Neural-network predictions for possibly hypothetical materials

According to ML-r2SCAN and r2SCAN+rVV10, Ag2ZnGeSe4 (space group I-4) has a static dielectric constant ε0 of 11.
According to ML-r2SCAN and r2SCAN+rVV10, Ga7H6N4Mg (space group #15) has a static dielectric constant ε0 of 8.
According to ML-r2SCAN and r2SCAN+rVV10, KCuHfSe3 (space group #62) has a static dielectric constant ε0 of 19.
According to ML-r2SCAN meta-GGA, Sr2PmNbO6 (space group P21/c) has a static dielectric constant ε0 of 35.